All results below come from a machine-learned surrogate that estimates what the named method would give; none is a calculation or measurement. Some random noise has been added.

Checked the ML-predicted DFT (r2SCAN) bulk-to-interface transfer energy (dopant energy at the best interface site minus that in the semiconductor) for an interstitial Zr atom at the a-Ta0.6Si0.4O2.3/Si (001) interface (remark: an idealized interface; a learned potential made the glass) and got -2.08 eV.
For GdSi2 on Ge (001) with one Sb atom in place of a host Ge atom at the interface (remark: an idealized interface), ML-predicted DFT (r2SCAN) gives the segregation energy (energy change on moving the dopant from inside the semiconductor to its most stable interface site) as about -1.22 eV.
With the ML-predicted DFT (r2SCAN) functional, the dopant segregation energy for an interface between Ni3Ge and Ge (111) containing the Al-on-Ge substitution (remark: an idealized interface) works out to -0.78 eV.
Modelling interstitial B at the junction of a-Ti0.8B0.2O1.63N0.18 and SiGe (001) (remark: an idealized interface; a learned potential made the glass) with ML-predicted DFT (r2SCAN), one finds that the interfacial segregation energy (energy at the preferred interface site, taking the semiconductor interior as zero) is about -1.99 eV.
The ML-predicted DFT (r2SCAN) functional places the solute segregation energy (energy with the dopant at its preferred interface site less that with it in the semiconductor) for Mg on a host lattice site where a-CaO meets Si (001) (remark: an idealized interface; a learned potential made the glass) at -1.01 eV.
Our ML-predicted DFT (r2SCAN) estimate of the segregation energy for TaNi2 on Si (111) with Mg occupying one Si site at the interface (remark: an idealized interface) is -3.5 eV.
Property: segregation energy (negative when the best interface site is more stable than a site inside the semiconductor); system: Co at an interstitial site at the interface between Zr5Ge3 and SiGe (110) (remark: an idealized interface); ML-predicted DFT (r2SCAN) value: about -1.8 eV.
The short answer is that the ML-predicted DFT (r2SCAN) dopant segregation energy (best interface site relative to the semiconductor interior, negative if the interface is preferred) for In occupying one Si site at the buried interface of NiSi2-covered SiGe (110) (remark: an idealized interface) is about -0.7 eV.
Using ML-predicted DFT (r2SCAN), we find that the interfacial segregation energy for the W interstitial at an interface site in the Hf5Ge3 (Mn5Si3 type)/Si (111) stack (remark: an idealized interface) is -2.98 eV.
For reference, the ML-predicted DFT (r2SCAN) interface segregation energy for the VGe2/Si (001) interface with interstitial Pd (remark: an idealized interface) is -1.4 eV.
For the segregation energy (dopant energy at the best interface site minus that inside the semiconductor) of one Bi atom in place of a host Si atom at the buried interface of PdGe (MnP type)-covered Si (111) (remark: an idealized interface), ML-predicted DFT (r2SCAN) yields -0.66 eV.
According to ML-predicted DFT (r2SCAN), the segregation energy for the Ag_i defect at the interface of Si (110) with an overlayer of CoSi2 (remark: an idealized interface) equals -1.56 eV.
For the Hf interstitial where Ta meets SiGe (110) (remark: an idealized interface), ML-predicted DFT (r2SCAN) gives the interface segregation energy (lowest-energy interface site minus semiconductor bulk site) as -3.3 eV.
Checked the ML-predicted DFT (r2SCAN) best-site segregation energy for interstitial Na at the interface between Cr and SiGe (110) (remark: an idealized interface) and got -1.01 eV.
Property: segregation energy (energy change on moving the dopant from inside the semiconductor to its most stable interface site); system: Mg on the Si sublattice in the interfacial region of ScNiSi/Si (001) (remark: an idealized interface); ML-predicted DFT (r2SCAN) value: -3.0 eV.
If you need the segregation energy for the Al_i defect in the interfacial region of YGa/Si (111) (remark: an idealized interface), ML-predicted DFT (r2SCAN) gives -3.2 eV.
The ML-predicted DFT (r2SCAN) result for the interfacial dopant segregation energy of the IrGe/Si (111) interface with a substitutional As atom (remark: an idealized interface) is about -0.3 eV.
